Ba₃P₂Se₈ [No. 14], substitutional potassium impurity at the barium site; ML-DD-RSH-CAM (remark: further charges may be stable); transition level above valence band (0/-1) 0.3 eV
crystalline Pt₃Nb gate electrode on amorphous Al₂O₃, with 7 O/nm² at the interface; ML-DFT-r2SCAN (remark: a learned potential made the glass; this method failed a lab check); effective work function 6.0 eV
In₀.₀₆₂₅Al₀.₅₆₂₅Ga₀.₃₇₅N/AlGaN (12.5% Al) heterojunction, pseudomorphic on AlN(0001); ML-HSE06 + SOC (remark: this method failed a lab check); electron barrier from the first layer into the second -0.3 eV
(111)-oriented Au₃SrSb₂ surface [No. 12]; ML-DFT-r2SCAN; work function 4.2 eV
Sc2Cu2O5 [P-1]; ML-DFT-r2SCAN (remark: without LO-TO splitting); top optical phonon 665 cm⁻¹
AgLaGa₄ [No. 216]; ML-DFT-r2SCAN; plasma frequency 4.9 eV
NaTaO₃/Sr₀.₅Pb₀.₅SnO₃ heterojunction, pseudomorphic on SrTiO₃(001); an ML model of a dielectric-dependent hybrid + SOC (remark: this method failed a lab check); electron barrier from the first layer into the second -0.1 eV
amorphous Sb9Ga13Se78; ML-DFT-HSE06 (remark: a learned potential made the glass); predicted gap without tail states 1.7 eV
PbHf₀.₇₅Ti₀.₂₅O₃/KNbO₃ heterojunction, pseudomorphic on LaAl₀.₅Lu₀.₅O₃(001); an ML model of a dielectric-dependent hybrid + SOC (remark: this method failed a lab check); hole barrier from the first layer into the second 0.8 eV
(100)-oriented SnCuScAmMgO₃ surface [No. 129]; ML-DFT-PBEsol; surface energy 1.0 J/m²
InRu6Pt3C [R3m], Ru and Pt on each other's sites, charge: 0; ML-DFT-r2SCAN; energy to exchange two nearby atoms -0.1 eV
(0001)-oriented Ga₂Rh₃ surface [No. 166]; ML-DFT-r2SCAN; work function 4.8 eV
LiZnVO4 [P3121]; ML-DFT-r2SCAN; electronic permittivity 3.4
Cu₁₅La₁₆ThSb₃₂ [No. 121]; ML-r2SCAN+rVV10; bulk modulus 74 GPa
GaAsSb (68.75% Sb)/In₀.₅Al₀.₅As₀.₃₇₅P₀.₆₂₅ heterojunction, pseudomorphic on AlAs₀.₁₂₅Sb₀.₈₇₅(001); ML-HSE06 + SOC (remark: this method failed a lab check); electron barrier from the first layer into the second 0.3 eV
a-SiO₂/a-HfO₂ heterostructure with a ternary oxide interlayer of 50 cation% La and 50 cation% Tm; ML-DFT-r2SCAN (remark: a learned potential made the glass; this method failed a lab check; the HfO2 is largely crystalline); threshold shift -0.46 V